compound	symmetry	theory	cohesive energy E_c [eV per atom]
As2 Pt2 Y1	P2_1, monoclinic	ML-r²SCAN+rVV10	5.52